# Values estimated by a neural network for known or invented materials (not first-principles results)

Q: What does ML-r²SCAN give for a (01-12)-oriented surface of Ir2La3 (R-3c, no. 167)?
A: The work function is 2.55 eV.

Q: What does ML-r²SCAN give for a (10-11)-oriented surface of LaPt2 (P63/mmc, no. 194)?
A: The work function is 3.05 eV.